These calculated values have been blurred a little, so none is exact.

If approximate HSE06 hybrid DFT is used for the Al₀.₂₅Ga₀.₇₅As-on-GaAs(001) heterointerface, the resulting conduction band offset ΔEc (positive if lower in GaAs) is 0.18 eV.
Within approximate r2SCAN meta-GGA, the solute segregation energy ΔE_seg referenced to a bulk-like site in Si for Ga incorporated on Ge or Si sites at the boundary between the Si₀.₇₅Ge₀.₂₅ layer and the underlying Si(110) (impurity sheet density 0.6×10¹⁴ cm⁻²) (remark: the alloy is an ordered stand-in) comes to about -0.13 eV.
When Na_{Ca}-O_{F} in CaF₂ (Fm-3m) (remark: the host may rearrange around Na_Ca–O_F(+1)) is treated with approximate PBE0, the (2+/+) level relative to the valence band maximum is 1.64 eV.
For the NiTe₂–monolayer PdS₂ interface, we find the approximate r2SCAN+rVV10 unrelaxed work of separation W_sep to be 0.3 J/m².
Within approximate r2SCAN meta-GGA, the site energy for Ga-site substitution in the third atomic plane of GaAs (referenced to the main interfacial site) for Al- or Ga-site Si at the Al₀.₂₅Ga₀.₇₅As-on-GaAs(001) interface (impurity sheet density 1.56×10¹⁴ cm⁻²) comes to 0.0 eV.
In the approximate r2SCAN meta-GGA description of the Co Σ5(210) grain boundary with B at interstitial site 1, the GB segregation energy E_seg per defect is -2.1 eV.
Method: approximate HSE06 hybrid DFT; property: energy of the interstitial configuration in the interior of the Si₀.₇₅Ge₀.₂₅ layer, measured from the primary interface site; structure: interstitial O at the Si₀.₇₅Ge₀.₂₅/Si(110) interface (impurity sheet density 1.19×10¹⁴ cm⁻²) (remark: the alloy is an ordered stand-in); value: about 0.01 eV.
For Ta interstitial migration in YOF (R-3m, rhombohedral, doubly positive, unpaired electrons: 1) (remark: In r2SCAN the search met a form with two or more host atoms on other elements' sites, 2.2 eV under the path's top), the migration energy for two-dimensional diffusion in the (0 0 1) plane at the approximate HSE06 hybrid DFT level of theory is about 4.3 eV.
Note that the approximate r2SCAN meta-GGA migration barrier ΔEm in all three dimensions (upper limit) for P migration by the interstitial mechanism in GaN (P63mc, wurtzite, charge +3) is about 1.73 eV.
Note that the approximate r2SCAN meta-GGA (3+/+) level relative to the valence band maximum for C_{O}-Y_{Hf} in ordered Hf₀.₅Zr₀.₅O₂ (Pc, alloy in an ordered configuration) (remark: the host may rearrange around C_O–Y_Hf(+3)) is about 2.2 eV.
When the TiRu–c-BN(001) interface (remark: this method failed its lab check) is treated with approximate r2SCAN with HSE06 band edges, the hole injection barrier is 2.17 eV.
For the (0/−) level relative to the valence band maximum of Au_{Si}-Hᵢ in Si, approximate HSE06 hybrid DFT yields about 0.93 eV.
Q: What is the approximate r2SCAN+rVV10 with HSE06 band edges conduction band offset ΔEc (positive if lower in the substrate) for HfO₂(010) (Pbca)/olivine-type BeAl₂O₄(101)? A: -2.1 eV.
The short answer is that the approximate r2SCAN meta-GGA (2−/3−) level relative to the valence band maximum for La_{Hf}-V_{O} in monoclinic HfO₂ (P2₁/c) (remark: at or just beyond a band edge in HSE06) is 5.15 eV.
We report the approximate PBE0 (0/−) level relative to the valence band maximum for Ga_{Al}-N_{O} in sapphire (Al₂O₃) as 3.1 eV.
The entry for Bi in place of As at the interface of In0.5Al0.5As on In0.5Ga0.5As(001) (1.44×10¹⁴ per cm²) records the approximate HSE06 hybrid DFT segregation energy from bulk In₀.₅Ga₀.₅As as about 0.0 eV.
